Machine-learning estimates, not calculations

Task: estimate the estimated r2SCAN+rVV10 result for PbI2 (0001) [P63mc] [4H polytype] with an AuZn (110) [Pm-3m] overlayer (remark: this method failed a lab check: work of separation).
Answer: interface separation energy 0.3 J/m²

Q: What does estimated r2SCAN+rVV10 give for RuAl2 (111) [Fddd] with a Nb (100) [Im-3m] overlayer (remark: this method failed a lab check: work of separation)?
A: The interface separation energy is 3.8 J/m².

Q: What does estimated r2SCAN+rVV10 give for GaAs (100) [F-43m] with a LaSF (101) [P4/nmm] overlayer?
A: The interface separation energy is 0.9 J/m².

Task: estimate the estimated r2SCAN+rVV10 result for Sc (0001) on top of CaTiO3 (100) (remark: this method failed a lab check: a work of adhesion's change between two substrates).
Answer: work of interfacial separation per unit area 2.7 J/m²